Estimated by a model fitted to DFT

Task: estimate the estimated HSE06 result for an extra Cu atom between lattice sites and the S_Si substitutional defect on neighbouring sites in diamond cubic Si (Fd-3m).
Answer: binding energy with pair and constituents neutral 1.14 eV

Task: estimate the ML-predicted HSE06 result for Zn at a Ga site beside Ge on the Ga site in crystalline InGaZnO4, with Ga and Zn ordered in rows.
Answer: equilibrium binding energy at mid-gap 0.49 eV

Task: estimate the estimated HSE06 result for a nearest-neighbor pair of a Na interstitial and a Sb_Sn substitution in α-SnO (P4/nmm).
Answer: defect-pair binding energy for Sb_Sn(+1) + Na_i(+1) → Sb_Sn–Na_i(+2) -0.2 eV

Q: What does ML-estimated HSE06 give for Si substituting for Ti beside Sb replacing a Ti atom in tetragonal SrTiO3 (I4/mcm)?
A: The complex binding energy with E_F at the conduction band's bottom is -0.08 eV.

Task: estimate the ML-estimated HSE06 result for substitutional zirconium on the cadmium sublattice beside tantalum on the cadmium site in zinc-blende CdTe (F-43m).
Answer: energy lowering upon pairing, Ta_Cd(+1) + Zr_Cd(0) → Ta_Cd–Zr_Cd(+1) 0.15 eV

Task: estimate the surrogate HSE06 result for Fe on the Si sublattice paired with one Ge atom in place of a host Si atom at nearest-neighbour distance in β-Si3N4.
Answer: binding energy for E_F pinned at the conduction band's bottom -1.4 eV

Q: What does ML-HSE06 give for interstitial Be beside Ge substituting for Ga in α-GaN?
A: The fixed-charge binding energy for Ge_Ga(+1) + Be_i(+2) → Ge_Ga–Be_i(+3) is -1.04 eV.

Q: What does surrogate HSE06 give for the nearest-neighbour configuration of the Ge_Hf substitutional defect and Y occupying one Hf site in hafnon (HfSiO4)?
A: The energy gain upon Ge_Hf(-2) + Y_Hf(-1) → Ge_Hf–Y_Hf(-3) is -0.49 eV.